Machine-learning estimates, not calculations

Task: estimate the surrogate HSE06 result for the complex formed by C at the Al position and the Cu interstitial in corundum (Al2O3) (remark: shallow levels aren't counted).
Answer: transition level above valence band (+3/+2) 2.11 eV

Task: estimate the ML-HSE06 result for the complex formed by B at the Ga position and Te at the N position in GaN (remark: shallow levels aren't counted).
Answer: transition level above valence band (+2/+1) 0.35 eV

Task: estimate the ML-HSE06 result for the complex formed by Re at the Si position and the K interstitial in α-quartz SiO2 (remark: shallow levels aren't counted).
Answer: transition level above valence band (+2/+1) 3.17 eV

Q: What does estimated HSE06 give for the complex formed by Cl at the As position and W at the Ga position in GaAs (remark: shallow levels aren't counted)?
A: The transition level above valence band (+1/0) is 1.15 eV.